Estimates from a network trained on simulations for possibly hypothetical materials (not first-principles results)

Cu7NiO8 (P4/mmm), at 300 K
functional: ML-r2SCAN+U
median lifetime of heat-carrying phonons: 21.4 ps

Co2PtV3(PO4)6 (P1)
functional: ML-r2SCAN+U
Poisson's ratio: 0.338

Ag2Mg4Ga5 (C2/m)
functional: ML-r2SCAN
unscreened plasma energy (minimum over polarisation directions): 5.45 eV

ordered CaIr2Ga0.5In1.5 (P-4m2)
functional: ML-r2SCAN
DOS(E_F) (with SOC): 0.399 per eV per atom

Y6B20Ir25Au4 (Fmmm)
functional: ML-r2SCAN
imaginary part of the interband dielectric function at 1.25 eV: 23.1

NaTl2TeHF (Cmcm), at 300 K
functional: ML-r2SCAN+rVV10
median group speed of heat-conducting phonon modes: 1.23 km/s

lanthanum yttrium silicon oxynitride glass (La0.57Y0.34Si0.09O0.725N0.547)
functional: ML-r2SCAN with HSE06's shift
remark: a learned potential made the glass; this method failed a lab check
refractive index at a wavelength of 633 nm: 2.335

SbP5O15 (P21/m)
functional: ML-r2SCAN+SOC
valence-band spin splitting: 0.00 meV